Crystal	Functional	Interface energy [J/m²]
VPd2 on BeTe(001)	ML-DFT (r2SCAN)	0.72
SiGe(100) contacted by ScIn3	ML-DFT (r2SCAN)	0.58
GaP(110) contacted by WRh3	ML-DFT (r2SCAN)	0.53
MgIr2 on AlN(0001)	ML-DFT (r2SCAN)	1.79
GaP(100) contacted by Y	ML-DFT (r2SCAN)	-3.37
GaP(100) contacted by Mo3Ga	ML-DFT (r2SCAN)	1.22
O-terminated diamond(110) contacted by ScPd	ML-DFT (r2SCAN)	-3.87
F-terminated diamond(111) contacted by AuIn2	ML-DFT (r2SCAN)	-4.91
6H-SiC(000-1) contacted by FeGe	ML-DFT (r2SCAN)	2.25
AlGaAs2(110) contacted by PtSb	ML-DFT (r2SCAN)	0.55
InAlAs2(110) contacted by Zr2Si	ML-DFT (r2SCAN)	0.51
H-terminated diamond(100) contacted by Zr	ML-DFT (r2SCAN)	1.95
Ge(110) contacted by CoSn2	ML-DFT (r2SCAN)	0.66
AlGaN2(10-10) contacted by TaIr	ML-DFT (r2SCAN)	1.73
Si(110) contacted by BePd, with H segregated at the interface	ML-DFT (r2SCAN)	0.61
BP(001) contacted by PtSi	ML-DFT (r2SCAN)	0.87
6H-SiC(0001) contacted by Hf3Si2	ML-DFT (r2SCAN)	1.80
HfSi2 on Ge(001)	ML-DFT (r2SCAN)	0.68
β-Ga2O3(100) contacted by Nb2Se3	ML-DFT (r2SCAN)	0.77
GaAs(100) contacted by RhSn2	ML-DFT (r2SCAN)	0.92
O-terminated diamond(100) contacted by K	ML-DFT (r2SCAN)	-2.75
α-Ga2O3(0001) contacted by TaSi2	ML-DFT (r2SCAN)	-0.27
N-terminated diamond(100) contacted by Mg2Y	ML-DFT (r2SCAN)	1.09
4H-SiC(0001) contacted by CoSi	ML-DFT (r2SCAN)	2.16
InAs(100) contacted by LaGe	ML-DFT (r2SCAN)	-0.66
Ga2AsP(110) contacted by ScRu	ML-DFT (r2SCAN)	-0.54
SiGe(100) contacted by Nb5Sb4	ML-DFT (r2SCAN)	0.97
V3Ge on Ga2AsSb(001)	ML-DFT (r2SCAN)	0.95
CdSe(10-10) contacted by ZrC	ML-DFT (r2SCAN)	0.16
InAs(100) contacted by V3Pt	ML-DFT (r2SCAN)	0.96
3C-SiC(100) contacted by Fe	ML-DFT (r2SCAN)	3.92
InGaP2(110) contacted by Pd3P	ML-DFT (r2SCAN)	0.48